{"compound": "Ru3Ga2Sn2(011) surface", "space_group": "Immm", "method": "ML-r2SCAN+rVV10", "workfunction [eV]": 4.63}
{"compound": "CrFe14Si", "space_group": "Cmmm", "system": "(010) surface", "method": "ML-r2SCAN", "workfunction [eV]": 4.71}